Estimates for ideal, clean interfaces

We ran estimated r²SCAN+rVV10 on hexagonal Nb<sub>3</sub>S<sub>4</sub>(11-20) on top of orthorhombic InGaN<sub>2</sub>(010) [wurtzite (10-10)] (remark: this method failed a lab check: work of separation) and found that its interface separation energy is 1.43 J m⁻². When CsCl-type NdZn(111) on top of rhombohedral Ca<sub>2</sub>PI(10-14) is calculated with estimated r²SCAN+rVV10 (remark: this method failed a lab check: work of separation), the interface separation energy is 1.06 J m⁻². When tetragonal ZrSiS(001) on top of monoclinic TaON(100) is calculated with estimated r²SCAN+rVV10 (remark: this method failed a lab check: work of separation), the interface separation energy is 1.34 J m⁻². We ran estimated r²SCAN+rVV10 on cubic YH<sub>2</sub>(110) on top of cubic CoSi<sub>2</sub>(110) and found that its interface separation energy is 2.4 J m⁻².